Estimates, from a fitted model

For each compound: ML-estimated tensile modulus [gigapascals]; ML-estimated Debye characteristic temperature [K]
magnesium rhodium boride Mg0.87Rh0.13B2 is 275 899
titanium zirconium boride Ti0.68Zr0.32B2 is 553 1075
hafnium magnesium antimonide HfMgSb2 is 87 244
calcium ytterbium tantalum oxide Ca2YbTaO6 is 205 459
Sr3Sn7Se10S3 is 43.5 196
Yb2Si3O9 is 155 471
Ta0.33Fe0.335Ca0.0134Al0.3216 is 241 389
HfP2O7 (Pa-3) is 138 484
HfCoSb0.5N0.5 is 257 377
Dy-Cd-Ni-Pd compound Dy2CdNi1.9012Pd0.0388 is 92 242
praseodymium titanium beryllium oxide Pr6Ti6BeO22 is 211 496
Ho4Gd2Nb2PdO15 is 174 399
Sm-Ru-Bi compound SmRuBi (P4/nmm) is 108 217
hafnium niobium oxide Hf0.4Nb0.6O2 (P6/mmm) is 232 486
HfNbTaTiZrB5 is 399 574
LaFe1.13Ni3.87 is 132 316
V8H2C9N is 371 807
magnesium rhodium chloride Mg2RhCl2 is 57 282
Mn2CoHO5 is 144 485
N0.7V0.3C is 170 654
Ti0.38Ta0.53V0.081Zr0.009C is 508 664
Hf0.0312Ti0.3588Ta0.58V0.03C is 513 647
zirconium aluminum bismuth antimonide Zr2Al0.4Bi0.6Sb is 144 278
NiP0.5As0.5 is 157 354